MgZrIrPd (F-43m) by ML-r²SCAN -> cohesive energy with spin-orbit coupling 5.25 eV/atom